Approximate values from a learned model for possibly hypothetical materials (not calculations).

With ML-r²SCAN, we obtain for SmBS3 (space group P63/m) (remark: 4f levels left out) a predicted volume deformation potential of the minimum direct band gap of 0.97 eV.